Estimated by a model fitted to DFT

Formula; Method; Remark; Result
monoclinic HfTe3(001) with a cubic CoAl(110) overlayer; surrogate r2SCAN+rVV10; -; work of separation (WoS) 1.77 J m-2
tetragonal BaTiO3(100) with a hexagonal NbAu2(11-20) overlayer; surrogate r2SCAN+rVV10; this method failed a lab check: work of separation; work of separation (WoS) 1.97 J m-2
cubic Cu(100) with a tetragonal BaNb4O6(100) overlayer; surrogate r2SCAN+rVV10; -; work of separation (WoS) 2.29 J m-2
orthorhombic PtGe(011) with a cubic ScS(100) overlayer; surrogate r2SCAN+rVV10; -; work of separation (WoS) 1.37 J m-2
rhombohedral MgPSe3(0001) with an orthorhombic Ca3SiO(110) overlayer; surrogate r2SCAN+rVV10; -; work of separation (WoS) 1.07 J m-2
tetragonal Ti2N(210) with a cubic Rh(100) overlayer; surrogate r2SCAN+rVV10; -; work of separation (WoS) 5.27 J m-2
Pm-3m PaIr3(111) on R-3m PtTe(0001); surrogate r2SCAN+rVV10; -; work of separation (WoS) 2.13 J m-2
Fm-3m Ni(100) on I41/a ZrGeO4(001); surrogate r2SCAN+rVV10; this method failed a lab check: work of separation; work of separation (WoS) 1.62 J m-2
cubic Si(110) with a tetragonal Ta3B2(100) overlayer; surrogate r2SCAN+rVV10; this method failed a lab check: work of separation; work of separation (WoS) 3.57 J m-2
orthorhombic DyCl3(010) with a cubic CuS2(110) overlayer; surrogate r2SCAN+rVV10; this method failed a lab check: work of separation; work of separation (WoS) 0.15 J m-2
Os(0001) on GaPO4(01−12) (berlinite structure); surrogate r2SCAN+rVV10; this method failed a lab check: a work of adhesion's change between two substrates; interfacial cleavage energy 1.31 J m-2
Pm-3m YZn(111) on P-3m1 MgI2(0001); surrogate r2SCAN+rVV10; this method failed a lab check: work of separation; work of separation (WoS) 0.45 J m-2